Approximate values from a learned model:

formula  symmetry  case  functional  remark  result
Ga in an hcp Co matrix (T = 600 K)  -  -  ML-r2SCAN meta-GGA  -  free energy of segregation to grain boundaries -0.17 eV
monoclinic Fe₄ZnO₇  C2/c  calculated at 300 K  ML-r2SCAN meta-GGA  -  isotopically pure lattice thermal conductivity 3.4 W/(m K)
ZrₓTi₁₋ₓO₂ (x = 0.6) on an AlGaAs₂ substrate  -  -  ML-r²SCAN with hybrid band edges  a learned potential made the glass; this method failed a lab check  electron barrier 0.28 eV
2L-FeCl₃  -  -  ML-r²SCAN+rVV10  this method failed a lab check  work of separation 0.192 J/m²
rhombohedral Hf₂Ca₃Se₄O₁₅  R3  -  ML-HSE06 hybrid DFT  -  electronic permittivity 3.09
orthorhombic Au₅Ni₁₅CuZr₁₂Ba₃  Amm2  -  ML-r2SCAN meta-GGA  -  plasma frequency 2.60 eV
Ga2Si7GePt6  P4mm  -  ML-r2SCAN meta-GGA  -  plasma frequency 4.25 eV
junction between In₀.₁₈₇₅Ga₀.₈₁₂₅P₀.₈₁₂₅Sb₀.₁₈₇₅ and In₀.₆₂₅Ga₀.₃₇₅As₀.₈₁₂₅P₀.₁₈₇₅ on a (001) In₀.₃₇₅Ga₀.₆₂₅As substrate  -  -  ML-HSE06 with spin–orbit coupling  this method failed a lab check  hole barrier from the first layer into the second 0.07 eV
(HfO₂)₀.₈₇(Lu₂O₃)₀.₁₀₇(Ta₂O₅)₀.₀₂₃ glass  -  -  ML-r²SCAN+rVV10  a learned potential made the glass  formation energy -3.72 eV/atom
ZnBe3Se4  P-43m  P on Se's site  an ML model of the study of a defect (r²SCAN, against HSE06's band edges, with one trapped carrier's self-interaction removed)  further charges may be stable  defect's formation energy in mid-gap, under the growth that favours it 0.26 eV
Nb₂O₅(100)/Ag(111) interface  -  -  ML-r²SCAN+rVV10  this method failed a lab check  work of separation 0.66 J/m²
Ni(111)/ML h-BN junction  -  -  ML-r²SCAN+rVV10 with HSE06 band edges  this method failed a lab check  electron barrier 2.07 eV
tetragonal ZrWC₂  P4/mmm  -  ML-r2SCAN meta-GGA  -  phonon-limited resistivity at 300 K 28.9 μΩ cm
tetragonal Au₃ZnTi₃Ac₆N₄  P4/nmm  -  ML-r2SCAN meta-GGA  -  shear modulus 37.5 GPa
rhombohedral Ir₉Cu₂Mn₄Ti₂Mg  R3m  -  ML-r2SCAN meta-GGA  -  energy of formation -0.49 eV/atom
tetragonal Mo₆CdCr₂Zr₄Dy₅  P4/mmm  -  ML-r2SCAN meta-GGA  4f levels left out  predicted band gap 0.00 eV
tetragonal Pb₃Zr₃Ca₄Ba₂O₁₈  I-42m  -  ML-r2SCAN meta-GGA  -  electronic permittivity 4.67
Pt₃Sn(111)/ML ZrS₃ junction  -  -  ML-r²SCAN+rVV10 with HSE06 band edges  this method failed a lab check  electron barrier 0.22 eV
junction between PbSnO₃ and YₓBi₁₋ₓScO₃ (x = 0.5) on a (001) NaTaO₃ substrate  -  -  an ML model of a dielectric-dependent hybrid with spin–orbit coupling  this method failed a lab check  hole barrier from the first layer into the second -0.38 eV
cubic Ni₆Mg₂C  Fm-3m  -  ML-DFT (PBEsol)  -  energy of formation -0.20 eV/atom
Si₆₆B₁₇H₁₇ glass (at.%, ρ = 2.152 g/cm³)  -  -  ML-r²SCAN+rVV10  a learned potential made the glass  Young's modulus 101 GPa
Si₂₁As₅Sb₁₆S₅₈ glass  -  -  an ML model of a learned potential  -  density 2.56 g/cm³
junction between GaAs and InAs₁₋ₓSbₓ (x = 0.125) on a (001) GaAs substrate  -  -  ML-HSE06 with spin–orbit coupling  this method failed a lab check  hole barrier from the first layer into the second -0.55 eV
orthorhombic CoErGe  Pnma  (001) surface  ML-r2SCAN meta-GGA  -  work function 2.68 eV